In place of calculations or measurements, all entries below give a machine-learned model's estimate of what the named method would yield. Some random noise has been added.

The surrogate r2SCAN meta-GGA relaxed work of separation (impurity left on the energetically preferred surface) for an overlayer of Co (0001) on SrO-terminated SrTiO3 (001) (cubic perovskite type) with an amount of H equivalent to 0.13 ML at the buried interface (remark: not checked against measurements) is 0.7 J/m2.
For the work of separation after relaxation for a layer of Cu (111) on a substrate of Al2O3 (0001) (corundum structure) with S at an areal density of 8.9 nm^-2 sandwiched between them (remark: not checked against measurements), the surrogate r2SCAN meta-GGA value is 0.3 J/m2.
For the relaxed interfacial work of separation for the Ru (0001)/MoO2 (-101) (tugarinovite type) interface with O at 7.4 atoms per nm² (remark: not checked against measurements), the surrogate r2SCAN meta-GGA value is 0.8 J/m2.
The surrogate r2SCAN+rVV10 prediction for the relaxed separation energy per unit area of Al (111) deposited over 2/3 ML of O on TaSi2 (11-21) (C40 type) (remark: this method has passed no lab check, and failed one on pairs that react) is about 1.42 J/m2.
Evaluating the interfacial work of separation for Rh (001) in contact with AlF3 (10-10) (rhombohedral trifluoride type) across an interface containing 2.5e14 C atoms per square centimetre (remark: not checked against measurements) with surrogate r2SCAN meta-GGA gives 0.2 J/m2.
Q: What is the surrogate r2SCAN+rVV10 work of separation for the Rh (111)/O-terminated PtCoO2 (0001) (delafossite type) stack with a sheet density of 8.3e14 Mn atoms per cm² between the layers (remark: this method has passed no lab check, and failed one on pairs that react)? A: 4.3 J/m2.
Our surrogate r2SCAN meta-GGA estimate of the relaxed work of separation for Zr-terminated CaZrO3 (010) (orthorhombic perovskite type) covered first with F at a coverage of 0.81 ML and then with Nb (110) (remark: not checked against measurements) is 0.7 J/m2.
For a layer of Pd (111) on a substrate of ZrO2 (-111) (baddeleyite structure) with F at an areal density of 4.5 nm^-2 sandwiched between them (remark: not checked against measurements), surrogate r2SCAN meta-GGA gives the relaxed separation work (lower of the values for leaving the impurity on the film or on the substrate) as about 0.99 J/m2.
Surrogate r2SCAN meta-GGA predicts the relaxed work of separation (cost per unit area of detaching the film, with the impurity on the more favourable face) for the Co (0001)/LiF (001) (rock salt type) junction incorporating 7.9 atoms/nm² of Cr (remark: not checked against measurements) to be 0.8 J/m2.
The interfacial work of separation that surrogate r2SCAN meta-GGA assigns to an interface holding 0.42 ML of S between Sn (100) and MoN (0001) (δ-MoN type) (remark: not checked against measurements) is about 0.7 J/m2.
The separation energy per unit area (after relaxation, impurity kept on the side that minimizes the energy) obtained with surrogate r2SCAN meta-GGA for Ag (001) on W2C (111) (ζ-Fe2N type) with 3.1e14 C atoms per square centimetre trapped beneath the film (remark: not checked against measurements) is about 1.62 J/m2.
Evaluating the work of separation (relaxed separated slabs minus the joined interface, per unit area, with the impurity on its preferred side) for a film of Ti (0001) on BaO-terminated BaZrO3 (001) (cubic perovskite type) with 10.8 Al atoms per square nanometre at the interface (remark: this method failed a lab check: a work of adhesion's change between two substrates) with surrogate r2SCAN+rVV10 gives 1.3 J/m2.
Our surrogate r2SCAN meta-GGA estimate of the work of separation (relaxed separated slabs minus the joined interface, per unit area, with the impurity on its preferred side) for the Pd (001)/C-terminated WC (0001) (tungsten carbide type) junction incorporating 9.1e14 B atoms per square centimetre (remark: not checked against measurements) is 2.3 J/m2.
The surrogate r2SCAN meta-GGA data give the relaxed work of separation for the W (110)/CaO (110) (rock salt type) interface after the addition of Zr at a coverage of 0.33 ML (remark: not checked against measurements) as 2.35 J/m2.
[surrogate r2SCAN+rVV10] The relaxed work of adhesion for Al3Sc (111) on IrO2 (100) (rutile type) with H at a dose of 7.8e14 cm^-2 between them (remark: this method has passed no lab check, and failed one on pairs that react) is 5.1 J/m2.
Our surrogate r2SCAN+rVV10 estimate of the work of separation (relaxed separated slabs minus the joined interface, per unit area, with the impurity on its preferred side) for Ni (001) on N-terminated TaN (11-21) (ε-TaN structure) with 12.4 atoms of Ti per square nanometre trapped beneath the film (remark: this method has passed no lab check, and failed one on pairs that react) is about 4.7 J/m2.
